Predictions of a model fitted to DFT (not simulated directly)

With ML-r2SCAN+rVV10 with HSE06 band edges, we obtain for the monolayer InSe/Sb(01-12) interface (remark: this method failed a lab check) an n-type Schottky barrier of 0.28 eV.

With ML-r2SCAN+rVV10 with HSE06 band edges, we obtain for the monolayer BiOBr/Sb(01-12) interface (remark: this method failed a lab check) an n-type Schottky barrier of -0.29 eV.

With ML-r2SCAN+rVV10 with HSE06 band edges, we obtain for the monolayer InSe/VSe2 interface (remark: this method failed a lab check) an n-type Schottky barrier of 1.05 eV.

Calculations on the monolayer ZrNCl/Ta(111) interface with ML-r2SCAN+rVV10 with HSE06 band edges (remark: this method failed a lab check) yield an n-type Schottky barrier of -0.14 eV.

Calculations on the monolayer ZrS2/Cu(111) interface with ML-r2SCAN+rVV10 with HSE06 band edges (remark: this method failed a lab check) yield an n-type Schottky barrier of 0.33 eV.

Calculations on the monolayer SnS/Cu(110) interface with ML-r2SCAN+rVV10 with HSE06 band edges (remark: this method failed a lab check) yield an n-type Schottky barrier of 0.72 eV.

Calculations on the monolayer α-In2Se3 (tetrahedral In down)/MoSi2(110) interface with ML-r2SCAN+rVV10 with HSE06 band edges (remark: this method failed a lab check) yield an n-type Schottky barrier of 0.15 eV.

With ML-r2SCAN+rVV10 with HSE06 band edges, we obtain for monolayer α-In2Se3 (octahedral In down) on Pd(100) (remark: this method failed a lab check) an n-type Schottky barrier of -0.15 eV.

With ML-r2SCAN+rVV10 with HSE06 band edges, we obtain for the monolayer Bi2Se3/Pb(100) interface (remark: this method failed a lab check) an n-type Schottky barrier of -0.82 eV.

With ML-r2SCAN+rVV10 with HSE06 band edges, we obtain for the monolayer BiOCl/ZrSiTe interface (remark: this method failed a lab check) an n-type Schottky barrier of 0.21 eV.

Calculations on the monolayer SnS2/In(101) interface with ML-r2SCAN+rVV10 with HSE06 band edges (remark: this method failed a lab check) yield an n-type Schottky barrier of 0.16 eV.

With ML-r2SCAN+rVV10 with HSE06 band edges, we obtain for the monolayer SnS/Ta2Se interface (remark: this method failed a lab check) an n-type Schottky barrier of 0.86 eV.

Calculations on the monolayer ZrS3/RuAl(110) interface with ML-r2SCAN+rVV10 with HSE06 band edges (remark: this method failed a lab check) yield an n-type Schottky barrier of 0.21 eV.

Calculations on monolayer α-In2Se3 (tetrahedral In down) on RhTe2 with ML-r2SCAN+rVV10 with HSE06 band edges (remark: this method failed a lab check) yield an n-type Schottky barrier of 0.99 eV.

With ML-r2SCAN+rVV10 with HSE06 band edges, we obtain for monolayer BiOCl on RuAl(110) (remark: this method failed a lab check) an n-type Schottky barrier of -0.26 eV.

With ML-r2SCAN+rVV10 with HSE06 band edges, we obtain for monolayer PdS2 on NiSi2(111) (remark: this method failed a lab check) an n-type Schottky barrier of 0.69 eV.

With ML-r2SCAN+rVV10 with HSE06 band edges, we obtain for the monolayer MoSSe (Se side down)/Mo(100) interface (remark: this method failed a lab check) an n-type Schottky barrier of 0.82 eV.

Calculations on monolayer MoS2 on Re(0001) with ML-r2SCAN+rVV10 with HSE06 band edges (remark: this method failed a lab check) yield an n-type Schottky barrier of 0.60 eV.

Calculations on the monolayer HfSe2/VTe2 interface with ML-r2SCAN+rVV10 with HSE06 band edges (remark: this method failed a lab check) yield an n-type Schottky barrier of 0.27 eV.

With ML-r2SCAN+rVV10 with HSE06 band edges, we obtain for the monolayer Bi2Te3/RuAl(110) interface (remark: this method failed a lab check) an n-type Schottky barrier of -0.53 eV.

With ML-r2SCAN+rVV10 with HSE06 band edges, we obtain for monolayer MoS2 on Cu(110) (remark: this method failed a lab check) an n-type Schottky barrier of 0.49 eV.

With ML-r2SCAN+rVV10 with HSE06 band edges, we obtain for the monolayer WSe2/Td-MoTe2 interface (remark: this method failed a lab check) an n-type Schottky barrier of 1.21 eV.

Calculations on the monolayer BiOBr/1T-TaSe2 interface with ML-r2SCAN+rVV10 with HSE06 band edges (remark: this method failed a lab check) yield an n-type Schottky barrier of 0.17 eV.

Calculations on monolayer GaTe on MoSi2(110) with ML-r2SCAN+rVV10 with HSE06 band edges (remark: this method failed a lab check) yield an n-type Schottky barrier of 0.49 eV.

Calculations on monolayer ZrNCl on ZrSiTe with ML-r2SCAN+rVV10 with HSE06 band edges (remark: this method failed a lab check) yield an n-type Schottky barrier of 0.34 eV.

With ML-r2SCAN+rVV10 with HSE06 band edges, we obtain for the monolayer α-In2Se3 (tetrahedral In down)/Ga(010) interface (remark: this method failed a lab check) an n-type Schottky barrier of 0.32 eV.

Calculations on monolayer BiOI on Ag(100) with ML-r2SCAN+rVV10 with HSE06 band edges (remark: this method failed a lab check) yield an n-type Schottky barrier of -0.57 eV.

Calculations on the monolayer MoSSe (Se side down)/Ca2N interface with ML-r2SCAN+rVV10 with HSE06 band edges (remark: this method failed a lab check) yield an n-type Schottky barrier of 0.44 eV.

Calculations on the monolayer SnO/Al(111) interface with ML-r2SCAN+rVV10 with HSE06 band edges (remark: this method failed a lab check) yield an n-type Schottky barrier of 1.57 eV.

Calculations on the monolayer SnSe2/Sn(100) interface with ML-r2SCAN+rVV10 with HSE06 band edges (remark: this method failed a lab check) yield an n-type Schottky barrier of 0.06 eV.

Calculations on the monolayer BiOBr/Re(10-10) interface with ML-r2SCAN+rVV10 with HSE06 band edges (remark: this method failed a lab check) yield an n-type Schottky barrier of -0.48 eV.

Calculations on the monolayer BiOCl/CoSi2(111) interface with ML-r2SCAN+rVV10 with HSE06 band edges (remark: this method failed a lab check) yield an n-type Schottky barrier of 0.24 eV.